Surrogate-model predictions

Compound	Functional	Work of separation (WoS) [J/m^2]
ZrW2(111)/monoclinic molybdenum dioxide (100)	surrogate r2SCAN+rVV10	3.6
P4/mmm TiAl(001) on Pm-3m BaMoO3(110)	surrogate r2SCAN+rVV10	3.4